Estimated by a model fitted to DFT

## tetragonal Zr3Te(101)/monoclinic Ni3Sn4(100) stack
surrogate r²SCAN+rVV10 results
ideal work of separation (W_sep): 2.8 J/m2

## cubic TiC(100)/cubic Cs2GeF6(110) stack
surrogate r²SCAN+rVV10 results
remark: this method failed a lab check: work of separation
ideal work of separation (W_sep): 0.4 J/m2

## Pt3Sn(111) on YB-ended YB2(11−21) (aluminium diboride structure)
surrogate r²SCAN+rVV10 results
remark: this method has passed no lab check, and failed one on pairs that react
separation work: 3.3 J/m2

## Rh(001) on CoSi(001) (FeSi structure)
surrogate r²SCAN+rVV10 results
remark: this method has passed no lab check, and failed one on pairs that react
separation work: 4.4 J/m2

## monoclinic TaTe2(20-1)/cubic TaC(100) stack
surrogate r²SCAN+rVV10 results
ideal work of separation (W_sep): 1 J/m2

## cubic LuRh2(111)/cubic GaSb(111)A stack
surrogate r²SCAN+rVV10 results
remark: this method failed a lab check: work of separation
ideal work of separation (W_sep): 2.6 J/m2

## Pm-3m PrCd(111) on P-3m1 Ta2C(0001)
surrogate r²SCAN+rVV10 results
ideal work of separation (W_sep): 3 J/m2

## cubic Bi2Ir2O7(111)/rhombohedral KLaO2(0001) stack
surrogate r²SCAN+rVV10 results
remark: this method failed a lab check: work of separation
ideal work of separation (W_sep): 0.8 J/m2

## tetragonal NbRu(101)/TaN(10-10) (P-6m2) stack
surrogate r²SCAN+rVV10 results
ideal work of separation (W_sep): 3.4 J/m2

## tetragonal NbIr(100)/rhombohedral KDyS2(10-14) stack
surrogate r²SCAN+rVV10 results
remark: this method failed a lab check: work of separation
ideal work of separation (W_sep): 1.8 J/m2

## trigonal Tm2O2S(0001)/SiC(111)A (F-43m) stack
surrogate r²SCAN+rVV10 results
ideal work of separation (W_sep): 3.1 J/m2

## P-6m2 TaN(10-11) on P-3m1 Sm2O2Se(01-11)
surrogate r²SCAN+rVV10 results
remark: this method failed a lab check: work of separation
ideal work of separation (W_sep): 2.6 J/m2